crystal & symmetry & method & estimated onset above band gap [eV] \\
\hline
Br6Mg2Pd & #64 & ML-r2SCAN+rVV10 shifted to the HSE06 gap & 0.139 \\
MoO9ThV2 & #57 & ML-r2SCAN shifted to the HSE06 gap & 0.117 \\
K2S4SbY & #10 & ML-r2SCAN+rVV10 shifted to the HSE06 gap & 0.439 \\
CdCl6K2Rb2 & #12 & ML-r2SCAN+rVV10 shifted to the HSE06 gap & 0.191 \\